Machine-learning estimates, not calculations

| Formula | Theory | Work of separation W$_{sep}$ [J/m^2] |
|---|---|---|
| tetragonal KN$_{3}$(100)/trigonal CaO$_{2}$H$_{2}$(0001) junction | surrogate r²SCAN+rVV10 | 0.4 |
| Pnma PtGe(001) on Cmcm ZrGe2(021) | surrogate r²SCAN+rVV10 | 2.1 |
| Pm-3m HoHg(100) on Pm-3m HfIr3(100) | surrogate r²SCAN+rVV10 | 4.5 |
| P63/mmc RhTe(10-10) on Fm-3m Au(111) | surrogate r²SCAN+rVV10 | 1.1 |